Estimates for ideal, clean interfaces

We ran estimated r²SCAN+rVV10 on a hexagonal Pt2Si3 (10-10)/cubic V (100) junction and found that its work of separation is 4.2 J/m².
We ran estimated r²SCAN+rVV10 on I-4 Ni3P(110) on Fm-3m LaP(100) (remark: this method failed a lab check: work of separation) and found that its work of separation is 1.81 J/m².
When P4/mmm NbRu(110) on P-4m2 HgCdTe2(001) [zincblende (100)] is calculated with estimated r²SCAN+rVV10 (remark: this method failed a lab check: work of separation), the work of separation is 2.11 J/m².
When a tetragonal Sr4P2O (101)/tetragonal CoF2 (100) junction is calculated with estimated r²SCAN+rVV10, the work of separation is 1.26 J/m².
When Pd(001) on Ta-ended TaN(10−12) (tungsten carbide structure) is calculated with estimated r²SCAN+rVV10 (remark: this method has passed no lab check, and failed one on pairs that react), the work of separation is 4.96 J/m².
When a cubic HfN (100)/tetragonal AgAlTe2 (103) junction is calculated with estimated r²SCAN+rVV10 (remark: this method failed a lab check: work of separation), the work of separation is 1.28 J/m².
When a cubic NbO (100)/tetragonal NdOBr (001) junction is calculated with estimated r²SCAN+rVV10 (remark: this method failed a lab check: work of separation), the work of separation is 0.74 J/m².
We ran estimated r²SCAN+rVV10 on a hexagonal Sr (10-10)/hexagonal Li3P (10-10) junction (remark: this method failed a lab check: work of separation) and found that its work of separation is 0.61 J/m².
When a cubic BaMoO3 (100)/cubic HfPdSn (100) junction is calculated with estimated r²SCAN+rVV10 (remark: this method failed a lab check: work of separation), the work of separation is 1.75 J/m².
When a tetragonal Sn (110)/orthorhombic RuGa2 (010) junction is calculated with estimated r²SCAN+rVV10 (remark: this method failed a lab check: work of separation), the work of separation is 2.18 J/m².
We ran estimated r²SCAN+rVV10 on a cubic LaZn (110)/trigonal Ta2C (01-11) junction and found that its work of separation is 2.56 J/m².
When a rhombohedral Bi (0001)/cubic PdCu3 (111) junction is calculated with estimated r²SCAN+rVV10, the work of separation is 1.34 J/m².
When a cubic YMg (110)/cubic TiN (100) junction is calculated with estimated r²SCAN+rVV10, the work of separation is 1.86 J/m².
We ran estimated r²SCAN+rVV10 on a hexagonal Ti3Se4 (10-10)/tetragonal ZrO2 (101) junction (remark: this method failed a lab check: work of separation) and found that its work of separation is 1.32 J/m².
We ran estimated r²SCAN+rVV10 on R-3c TeO3(01-12) on P63mc AlN(11-20) and found that its work of separation is 3.29 J/m².
We ran estimated r²SCAN+rVV10 on an orthorhombic SrSn (001)/cubic Ir (110) junction and found that its work of separation is 2.98 J/m².
When Fd-3m LiGa(111) on R-3m KErS2(10-11) is calculated with estimated r²SCAN+rVV10 (remark: this method failed a lab check: work of separation), the work of separation is 0.73 J/m².
When BaSO4 (100) covered by Co (0001) is calculated with estimated r²SCAN+rVV10 (remark: this method failed a lab check: a work of adhesion's change between two substrates), the work of separation is 0.52 J/m².
When a cubic TiRu (110)/tetragonal MoO2 (100) junction is calculated with estimated r²SCAN+rVV10, the work of separation is 3.22 J/m².
We ran estimated r²SCAN+rVV10 on an orthorhombic CrB4 (101)/cubic LuIr2 (110) junction and found that its work of separation is 3.87 J/m².
When a hexagonal Na3Sb (10-10)/orthorhombic V2MoO8 (010) junction is calculated with estimated r²SCAN+rVV10, the work of separation is 1.34 J/m².
We ran estimated r²SCAN+rVV10 on a cubic Mg2Sn (110)/trigonal CaZn2As2 (10-11) junction and found that its work of separation is 0.61 J/m².
We ran estimated r²SCAN+rVV10 on an orthorhombic V2C (010)/hexagonal YB2 (11-20) junction and found that its work of separation is 3.97 J/m².
When K-terminated KMgF3 (001) covered by Ce (001) is calculated with estimated r²SCAN+rVV10 (remark: this method failed a lab check: a work of adhesion's change between two substrates), the work of separation is 0.47 J/m².